1. CuPt<sub>2</sub>S<sub>4</sub> (space group P2/m), oxygen-for-sulfur substitution (OS): ML-r2SCAN with HSE06 band edges (remark: further charges may be stable) charge-state transition level (0/−) referenced to the VBM 0.93 eV
2. MoCr<sub>4</sub>Pt(110) surface (space group F-43m): ML-RPBE energy of carbon adsorption with the revised Perdew–Burke–Ernzerhof (RPBE) functional 0.82 eV
3. V(110)/CaWO<sub>4</sub>(001) interface: ML-r2SCAN+rVV10 with HSE06 band edges Φ<sub>Bn</sub> 1.13 eV
4. Cd(0001)/IrO<sub>2</sub>(101) interface: ML-r2SCAN+rVV10 (remark: this method failed a lab check) ideal work of separation (W<sub>sep</sub>) 1.67 J/m^2
5. Al<sub>36</sub>InFe<sub>21</sub>Pt(111) surface (space group Cmmm): ML-DFT (r2SCAN) work function φ 4.24 eV
6. amorphous GeO<sub>2</sub>-MgO-Lu<sub>2</sub>O<sub>3</sub> (molar ratio 52.9:32.2:14.9): ML-r2SCAN+rVV10 (remark: a learned potential made the glass) Young's modulus (Y) 97 GPa
7. Hf<sub>2</sub>Cu (space group I4/mmm): ML-DFT (r2SCAN) ρ(300 K) 27.3 uOhm cm
8. Nb<sub>5</sub>VMn<sub>4</sub> (space group P4/mmm): ML-DFT (r2SCAN) ρ(300 K) 16.2 uOhm cm
9. BiOI monolayer/NiSi<sub>2</sub>(111): ML-r2SCAN+rVV10 with HSE06 band edges (remark: this method failed a lab check) Φ<sub>Bn</sub> -0.25 eV
10. monoclinic TaAs<sub>2</sub>(20-1) on top of cubic ZnSe(110): ML-r2SCAN+rVV10 (remark: this method failed a lab check) separation work 0.59 J/m^2
11. amorphous Ta<sub>2</sub>O<sub>5</sub>-SiO<sub>2</sub>-HfO<sub>2</sub> (molar ratio 40.8:42.3:16.9): ML-DFT (r2SCAN) (remark: a learned potential made the glass) ε(0) 11.9
12. Ba<sub>2</sub>CoH<sub>7</sub> (space group C2/c), 300 K: ML-DFT (r2SCAN) k<sub>L</sub> (no isotope scattering) 4.7 W/m·K
13. Sr<sub>2</sub>HgCdSe<sub>4</sub> (space group I-42m): ML-DFT (r2SCAN) high-frequency dielectric constant ε<sub>∞</sub> (r2SCAN) 6.48
14. Sr8Sb4H2O (space group I4/mmm), (101) surface: ML-r2SCAN+rVV10 surface formation energy 0.77 J/m^2
15. amorphous SiO<sub>2</sub>/HfO<sub>2</sub> with a mixed-oxide dipole layer (75% Ra, 25% La): ML-DFT (r2SCAN) (remark: a learned potential made the glass; this method failed a lab check; the HfO2 is largely crystalline) gate threshold voltage shift -1.025 V
16. amorphous Se<sub>91</sub>Sb<sub>9</sub>: an ML model of a learned potential density ρ 4.35 g/cm3